Neural-network predictions for known or invented materials (not calculations).

Within ML-HSE06, the Zr_Zn defect in orthorhombic ordered Cd0.5Zn0.5S (Pna21) (remark: further charges may be stable) is found to have a (0/−) level relative to the valence band maximum of 3.07 eV.

Within ML-r2SCAN with HSE06 band edges, the Fe_Cd defect in wurtz-stannite Cu2CdSiSe4 (remark: further charges may be stable) is found to have a (0/−) level relative to the valence band maximum of 1.60 eV.